Neural-network predictions for materials that may not exist (not first-principles results).

## Ca$_{8}$PtGe$_{15}$O$_{40}$ (Pm), (021) surface
ML-r2SCAN results
IP: 5.95 eV

## C$_{6}$H$_{10}$NNaO$_{9}$S (P-1), (001) surface
ML-r2SCAN results
IP: 5.97 eV